## Fm-3m HfC(100) on F-43m Li2AgSb(110)
ML-r²SCAN+rVV10 results
remark: this method failed a lab check
W_sep: 1.17 J/m^2

## NiSb2(101) (Pnnm)/SrZnO2(001) (Pnma) interface
ML-r²SCAN+rVV10 results
remark: this method failed a lab check
W_sep: 0.89 J/m^2

## Na2Te(110) (Fm-3m)/CaSe(100) (Fm-3m) interface
ML-r²SCAN+rVV10 results
remark: this method failed a lab check
W_sep: 0.43 J/m^2

## YAlO3(110) (Pnma)/SrZn2P2(0001) (P-3m1) interface
ML-r²SCAN+rVV10 results
remark: this method failed a lab check
W_sep: 1.02 J/m^2

## Zr3GeO8(001) (I-42m)/CuAl(10-1) (C2/m) interface
ML-r²SCAN+rVV10 results
remark: this method failed a lab check
W_sep: 1.72 J/m^2

## Sr2Nb5O9(001) (P4/mmm)/BaSnO3(100) (Pm-3m) interface, fit 2
ML-r²SCAN+rVV10 results
remark: this method failed a lab check
W_sep: 2.81 J/m^2

## RuSe2(100) (Pa-3)/MoO3(100) (Pnma) interface
ML-r²SCAN+rVV10 results
remark: this method failed a lab check
W_sep: 0.49 J/m^2

## NbN(100) (Fm-3m)/BaTiO3(100) (Amm2) interface
ML-r²SCAN+rVV10 results
remark: this method failed a lab check
W_sep: 1.87 J/m^2

## Cmcm ZrGe2(010) on Aem2 Bi2TeO5(100)
ML-r²SCAN+rVV10 results
remark: this method failed a lab check
W_sep: 1.65 J/m^2

## Pmmn Ag3Sn(100) on F-43m GaAs(111)B, fit 2
ML-r²SCAN+rVV10 results
remark: this method failed a lab check
W_sep: 1.19 J/m^2

## ZnSiAs2(101) (I-42d)/Te2O5(10-1) (P21) interface
ML-r²SCAN+rVV10 results
remark: this method failed a lab check
W_sep: 1.26 J/m^2

## InS(100) (Pnnm)/SiO2(100) (I-42d) interface
ML-r²SCAN+rVV10 results
remark: this method failed a lab check
W_sep: 1.58 J/m^2

## PtSe2(0001) (P-3m1)/LuTaO4(010) (P2/c) interface
ML-r²SCAN+rVV10 results
remark: this method failed a lab check
W_sep: 0.35 J/m^2

## Cmcm CaAg(111) on Pm-3m HfRu(110)
ML-r²SCAN+rVV10 results
remark: this method failed a lab check
W_sep: 2.47 J/m^2

## GdTaO4(11-1) (P2/c)/WO3(001) (P4/nmm) interface
ML-r²SCAN+rVV10 results
remark: this method failed a lab check
W_sep: 0.71 J/m^2

## Mo(110) (Im-3m)/GeSe(100) (Pnma) interface
ML-r²SCAN+rVV10 results
remark: this method failed a lab check
W_sep: 2.37 J/m^2

## PtCoO2(01-12) (R-3m)/SrCN2(11-20) (R-3m) interface
ML-r²SCAN+rVV10 results
remark: this method failed a lab check
W_sep: 0.99 J/m^2

## Nb3Au(100) (Pm-3n)/NbPd3(112) (I4/mmm) interface, fit 3
ML-r²SCAN+rVV10 results
remark: this method failed a lab check
W_sep: 4.33 J/m^2

## Os(0001) (P63/mmc)/Sr3V2O8(0001) (R-3m) interface
ML-r²SCAN+rVV10 results
remark: this method failed a lab check
W_sep: 0.81 J/m^2

## Na(110) (Im-3m)/Pd3Te2(010) (Cmcm) interface
ML-r²SCAN+rVV10 results
remark: this method failed a lab check
W_sep: 1.45 J/m^2

## Sn(101) (I41/amd)/ZrMo2(110) (Fd-3m) interface
ML-r²SCAN+rVV10 results
remark: this method failed a lab check
W_sep: 3.42 J/m^2

## I41/amd Sn(101) on Fm-3m SrSe(100)
ML-r²SCAN+rVV10 results
remark: this method failed a lab check
W_sep: 0.51 J/m^2

## Fm-3m CdF2(110) on Pca21 Bi2MoO6(100)
ML-r²SCAN+rVV10 results
remark: this method failed a lab check
W_sep: 1.00 J/m^2

## Sn(100) (I41/amd)/Ru(0001) (P63/mmc) interface
ML-r²SCAN+rVV10 results
remark: this method failed a lab check
W_sep: 3.06 J/m^2

## B13C2(01-12) (R-3m)/Mg(10-11) (P63/mmc) interface, fit 3
ML-r²SCAN+rVV10 results
remark: this method failed a lab check
W_sep: 2.87 J/m^2

## Fm-3m LiBr(100) on Pm-3m Ca3PN(100)
ML-r²SCAN+rVV10 results
remark: this method failed a lab check
W_sep: 0.71 J/m^2

## YN(100) (Fm-3m)/BaMg2Bi2(10-11) (P-3m1) interface
ML-r²SCAN+rVV10 results
remark: this method failed a lab check
W_sep: 0.77 J/m^2

## Pd7Se2(001) (P21/c)/YZn(100) (Pm-3m) interface
ML-r²SCAN+rVV10 results
remark: this method failed a lab check
W_sep: 3.98 J/m^2

## HoAs(100) (Fm-3m)/NiPS3(001) (C2/m) interface
ML-r²SCAN+rVV10 results
remark: this method failed a lab check
W_sep: 0.42 J/m^2

## P21/c SrBiO3(011) on P42/mnm SnO2(100)
ML-r²SCAN+rVV10 results
remark: this method failed a lab check
W_sep: 1.14 J/m^2

## P4/nmm LaCuOS(001) on F-43m DyNiSb(100)
ML-r²SCAN+rVV10 results
remark: this method failed a lab check
W_sep: 1.93 J/m^2

## NiSb2(010) (Pnnm)/Pd4S(100) (P-421c) interface
ML-r²SCAN+rVV10 results
remark: this method failed a lab check
W_sep: 2.66 J/m^2